Task: estimate the ML-r²SCAN result for monoclinic Li₂Ca₂Ti₃In₂N₈ [P2₁/c].
Answer: mean electron mass 1.15 m_e

Task: estimate the ML-r2SCAN+rVV10 result for monoclinic C₄H₃CsN₂O₂S [P2/c].
Answer: mean electron mass 5.2 m_e